Output of a DFT surrogate for possibly hypothetical materials.

When Pb(001) on In2O3(110) (bixbyite structure) is calculated with ML-r2SCAN+rVV10 with HSE06 band edges, the electron injection barrier is -0.2 eV. We ran ML-r2SCAN+rVV10 with HSE06 band edges on a film of Re (0001) on HfO2 (100) (polar orthorhombic hafnia type) and found that its electron injection barrier is 2.1 eV. We ran ML-r2SCAN+rVV10 with HSE06 band edges on a film of Ti (0001) on cubic perovskite-type KMgF3 (110) and found that its electron injection barrier is 2.6 eV. When a film of In (101) on scheelite-type PbWO4 (001) is calculated with ML-r2SCAN+rVV10 with HSE06 band edges, the electron injection barrier is 0.9 eV. When La(111) on CdF2(111) (fluorite structure) is calculated with ML-r2SCAN+rVV10 with HSE06 band edges, the electron injection barrier is 0.0 eV. When Ta(110) on BaO(001) (rock salt structure) is calculated with ML-r2SCAN+rVV10 with HSE06 band edges, the electron injection barrier is -0.1 eV. When a film of Co (0001) on orthorhombic perovskite-type SrSnO3 (001) is calculated with ML-r2SCAN+rVV10 with HSE06 band edges, the electron injection barrier is 0.2 eV. When a film of TiAl (101) on wurtzite-type AlN (10−10) is calculated with ML-r2SCAN+rVV10 with HSE06 band edges, the electron injection barrier is 2.7 eV. When a film of TiN (001) on scheelite-type SrMoO4 (112) is calculated with ML-r2SCAN+rVV10 with HSE06 band edges, the electron injection barrier is 0.5 eV. We ran ML-r2SCAN+rVV10 with HSE06 band edges on a film of Zr (0001) on scheelite-type CaMoO4 (001) and found that its electron injection barrier is 0.5 eV. We ran ML-r2SCAN+rVV10 with HSE06 band edges on Ta(110) on Si3N4(0001) (β-silicon nitride structure) and found that its electron injection barrier is 3.5 eV. We ran ML-r2SCAN+rVV10 with HSE06 band edges on a film of Rh (111) on ZrO2 (101) (tetragonal zirconia type) and found that its electron injection barrier is 2.3 eV. We ran ML-r2SCAN+rVV10 with HSE06 band edges on a film of Os (0001) on ilmenite-type ZnTiO3 (10−14) and found that its electron injection barrier is 1.6 eV. We ran ML-r2SCAN+rVV10 with HSE06 band edges on Au(111) on MgAl2O4(001) (spinel structure) and found that its electron injection barrier is 4.0 eV. When a film of Pd (111) on spinel-type ZnAl2O4 (001) is calculated with ML-r2SCAN+rVV10 with HSE06 band edges, the electron injection barrier is 3.2 eV. When a film of RuAl (110) on andalusite-type Al2SiO5 (001) is calculated with ML-r2SCAN+rVV10 with HSE06 band edges, the electron injection barrier is 3.5 eV. When Au(111) on Al2SiO5(001) (andalusite structure) is calculated with ML-r2SCAN+rVV10 with HSE06 band edges, the electron injection barrier is 4.2 eV. We ran ML-r2SCAN+rVV10 with HSE06 band edges on a film of Ag (111) on rutile-type MgF2 (101) and found that its electron injection barrier is 3.1 eV. We ran ML-r2SCAN+rVV10 with HSE06 band edges on W(110) on ZrO2(110) (polar orthorhombic hafnia structure) and found that its electron injection barrier is 1.7 eV. When a film of CuPd (110) on orthorhombic perovskite-type LaInO3 (010) is calculated with ML-r2SCAN+rVV10 with HSE06 band edges, the electron injection barrier is 2.4 eV. When a film of Al (001) on rock salt-type NaF (001) is calculated with ML-r2SCAN+rVV10 with HSE06 band edges, the electron injection barrier is 3.0 eV. We ran ML-r2SCAN+rVV10 with HSE06 band edges on a film of Zn (0001) on fluorite-type ThO2 (110) and found that its electron injection barrier is 2.8 eV. When a film of RuAl (110) on BaO-terminated cubic perovskite-type BaZrO3 (001) is calculated with ML-r2SCAN+rVV10 with HSE06 band edges, the electron injection barrier is 1.7 eV. When a film of AgMg (110) on rutile-type MgF2 (101) is calculated with ML-r2SCAN+rVV10 with HSE06 band edges, the electron injection barrier is 2.3 eV.